Estimated by a model fitted to DFT

Calculations on Fd-3m Bi2Ru2O7(100) on Fm-3m KBr(100) with ML-predicted r2SCAN+rVV10 (remark: this method failed a lab check: work of separation) yield a work of separation of 0.44 J/m².
Calculations on Th$_2$N$_2$Te(103) with an AlSb(110) overlayer with ML-predicted r2SCAN+rVV10 yield a work of separation of 0.96 J/m².
Calculations on Ni$_3$C(11-23) with a NbAs(103) overlayer with ML-predicted r2SCAN+rVV10 yield a work of separation of 3.13 J/m².
With ML-predicted r2SCAN+rVV10, we obtain for BaZrN$_2$(001) with a Li(111) overlayer (remark: this method failed a lab check: work of separation) a work of separation of 0.88 J/m².
With ML-predicted r2SCAN+rVV10, we obtain for CaO$_2$(001) with a Ca$_2$Si(100) overlayer a work of separation of 2.78 J/m².
With ML-predicted r2SCAN+rVV10, we obtain for SiC(110) [F-43m] with an AlTaO$_4$(010) overlayer a work of separation of 1.79 J/m².
With ML-predicted r2SCAN+rVV10, we obtain for MgAg(110) with a Tc(10-11) overlayer a work of separation of 3 J/m².
With ML-predicted r2SCAN+rVV10, we obtain for Ni$_3$C(01-12) with a PtCoO$_2$(0001) overlayer a work of separation of 5.35 J/m².
With ML-predicted r2SCAN+rVV10, we obtain for ZnAs(010) with a MoN(10-11) overlayer (remark: this method failed a lab check: work of separation) a work of separation of 2.03 J/m².
With ML-predicted r2SCAN+rVV10, we obtain for C49-type HfSi$_2$(111) with a W(110) overlayer (remark: this method has passed no lab check, and failed one on pairs that react) a work of separation of 4.37 J/m².
With ML-predicted r2SCAN+rVV10, we obtain for Cr$_2$O$_3$(0001) with a Cu(100) overlayer (remark: this method failed a lab check: work of separation) a work of separation of 1.78 J/m².
With ML-predicted r2SCAN+rVV10, we obtain for Pm-3m AuZn(110) on P-3m1 CaMg2Sb2(0001) (remark: this method failed a lab check: work of separation) a work of separation of 1.27 J/m².
With ML-predicted r2SCAN+rVV10, we obtain for Ir(111) on ThO2(110) (fluorite structure) (remark: this method failed a lab check: a work of adhesion's change between two substrates) a work of separation of 1.35 J/m².
With ML-predicted r2SCAN+rVV10, we obtain for Cd(0001) on W2B(101) (CuAl2 structure) (remark: this method has passed no lab check, and failed one on pairs that react) a work of separation of 2.45 J/m².
With ML-predicted r2SCAN+rVV10, we obtain for AgAlS$_2$(110) with a ThTe(110) overlayer (remark: this method failed a lab check: work of separation) a work of separation of 1.14 J/m².
Calculations on Bi$_2$Te$_2$Se(0001) with a PbF$_2$(111) overlayer with ML-predicted r2SCAN+rVV10 yield a work of separation of 0.32 J/m².